Estimates, from a fitted model

Each compound, then its ML-estimated band gap energy [electron volts]
Ba$_{0.08}$Eu$_{0.92}$Ir$_4$In$_2$Ge$_4$, 0.24
Sc$_{0.2}$Ho$_{0.8}$VO$_4$, 3.63
Al0.92Fe1.08O3, 2.28
Sn$_{0.92}$V$_{0.08}$S$_2$, 1.80
HoSc$_{0.92}$Gd$_{0.08}$O$_3$, 5.87
Rb4SnS3, 2.56
Rh$_2$Te$_9$F$_6$, 1.18
Ca$_2$BiOsO$_6$, 1.02